Estimates, from a fitted model

ML-estimated thermal conductivity [W m⁻¹ K⁻¹]:
cadmium barium telluride (Cd0.17Ba0.83Te) is 1.01
SbS0.7Se0.3 is 0.82
Si3B4O12 is 7.9
barium lithium niobium oxide (Ba2LiNb3O10) is 1.48
CdP is 2.34
lithium cobalt iron oxide (Li0.75Co0.8Fe0.2O2) is 4.30
Ca5Ga2Sb6 [Pbam] is 1.42
CsPb2F5 is 0.61
Ca1.008Co0.0492Mg0.9348Fe0.005Mn0.003Hf2O6 is 3.24
potassium palladium bromide (KPd2Br5) is 1.04
yttrium silver arsenide (YAg0.25As0.75) is 9.3
ytterbium rhenium niobium oxide (YbRe2.97Nb0.03O12) is 2.91
Mg2Ge0.09Si0.91 is 4.82
SiTe2Cu is 4.22
mercury zinc telluride (Hg0.93Zn0.07Te) is 1.07
scandium aluminum nitride (Sc0.01Al0.99N) is 73